Estimates, from a fitted model

compound | ML-estimated band gap energy [eV]
ZnSc2Te3.6Se0.4: 0.65
Ca4Pb7S13: 1.59
GaAlTe0.3Se0.7O6: 4.39
Cs0.25Na0.75Zn2B3O7: 3.64
La2S2Se: 2.64
La3Si0.6Ag0.82Sn0.4S7: 2.56
In2Yb2BaO7: 3.69
La3TaPd3Se3O10: 1.45
Ge0.11Sn0.89S: 1.21
DyMn0.05Fe0.95O3: 2.01
Tb4S3N2 (C2/m): 2.05
NaLa2VSe2O10: 3.33
Na0.5SiPb1.75Se0.4S3.6: 2.08
KGaSe1.92O0.08: 2.60
P0.4W2O9N1.6 (Fdd2): 3.03
Al2ZnTe2Se2: 2.75
Sb6IrO10: 2.06
Mo2La2Se2O13: 3.73
KCd4(BO3)3: 2.85
Lu2ZnS4: 2.75
Fe3AlKF13: 3.74
Nd0.95Dy0.05PO4: 7.61
Rb2TiSe3: 1.40
GdKGeSe4: 2.32
Rb0.94Cs0.06Cl: 8.26
Cd4Mg3Se7: 2.68
BiInS3: 1.39
Gd3OPSe1.2S0.8: 1.83
KNb3Bi4O12: 3.04
Sn2Sr3Ba: 0.80
Y4GeSe4O4: 1.47
Cu2Zn0.6Cd0.4SnS4 (I-4): 1.41